According to ML-r2SCAN meta-GGA, Zn2RhBa3 (space group Pnma, #62) has a plasma frequency ωp of 1.74 eV. According to ML-r2SCAN+rVV10, La5AsS5 (space group C2/m, #12) has a plasma frequency ωp of 3.22 eV. At the ML-r2SCAN meta-GGA level, Sn2Al3RuY3 (space group P-62m, #189) shows a plasma frequency ωp of 2.09 eV. According to ML-r2SCAN, from the Fermi surface, Ag2Co3Hf2Y4 (space group P3m1, #156) has a direction-averaged plasma frequency of 2.32 eV. At the ML-r2SCAN meta-GGA level, PtRuNbTa (space group Pmmm, #47) shows a plasma frequency ωp of 6.82 eV. At the ML-r2SCAN meta-GGA level, SiGa3Al (space group P3) shows a plasma frequency ωp of 5.60 eV. At the ML-r2SCAN meta-GGA level, Sc5Ta2Rh (space group I4/mmm) shows a plasma frequency ωp of 2.77 eV. At the ML-r2SCAN meta-GGA level, Co3Mn2MoB3 (space group Pmma, #51) shows a plasma frequency ωp of 2.54 eV. According to ML-r2SCAN meta-GGA, V16Co3Dy4 (space group P4/mmm, #123) has a plasma frequency ωp of 1.84 eV. At the ML-r2SCAN meta-GGA level, AgIrTh2C (space group P4/mmm, #123) shows a plasma frequency ωp of 4.33 eV. At the ML-r2SCAN meta-GGA level, InFePt2 (space group P4/mmm, #123) shows a plasma frequency ωp of 4.57 eV. According to ML-r2SCAN+rVV10, Cd3SbS2 (space group P-3m1, #164) has a plasma frequency ωp of 2.84 eV.